# Neural-network predictions for real and hypothetical materials (not simulated directly)

When CaBe(PO4)(OH) (P21/c) is calculated with ML-rev-vdW-DF2, the predicted VBM–CBM gap is 5.60 eV.
We ran ML-r²SCAN+rVV10 on Li2MgHg2As2P4 (P1) and found that its shear modulus μ is 22.2 GPa.
When GdMgRuB6 (P2/m) is calculated with ML-r2SCAN, the shear modulus μ is 167 GPa.
We ran ML-r2SCAN on LaAg7Al6O14 (R-3) and found that its ΔHf is -2.14 eV per atom.
When the (201) facet of Mg2HfO4 (Pnma) is calculated with ML-r2SCAN, the E_surf is 1.24 J m-2.
When a substitutional Ni impurity at the Si site in Si5O(PO4)6 (R-3) is calculated with ML-HSE06 (remark: further charges may be stable), the (0/-1) CTL above the VBM is 1.26 eV.
We ran ML-r²SCAN+rVV10 on the WC(10-10)/Sc2Te3(001) interface (remark: this method failed a lab check) and found that its interfacial work of separation is 0.95 J m-2.
We ran ML-r²SCAN+rVV10 on C23H12OS2 (C2) and found that its ΔHf is 0.06 eV per atom.